A fitted model's guesses for known or invented materials (not first-principles results):

| formula | symmetry | case | functional | result |
|---|---|---|---|---|
| sodium hexahydroxostannate | P-3 | - | ML-r²SCAN | longitudinal sound speed 4.7 km/s |
| ZrNb(VO4)3 | R3c | 300 K | ML-r²SCAN | lattice thermal conductivity in 100 nm grains 1.2 W/(m K) |
| TlLaGeCl6 | P312 | - | ML-r2SCAN+U+rVV10 shifted to the HSE06 gap | refractive index at long wavelengths 1.9 |
| Gd2MgO4 | Pbam | - | ML-r²SCAN | refractive index 2.0 |